Example 2.3. TiWAlC has an ML-estimated bulk modulus of 197 GPa. The ML-estimated bulk modulus of In$_{0.05}$Ga$_{0.95}$As is usually quoted as 77 GPa. Hi all, just a reminder that the ML-estimated compression modulus of KBSi$_3$O$_8$ (P$\bar{1}$) is 68 GPa. Importantly, the ML-estimated bulk modulus of In$_{12}$Se is 38.2 GPa. Fe3P0.06S0.94 sample notes — ML-estimated volume modulus should be 120 GPa.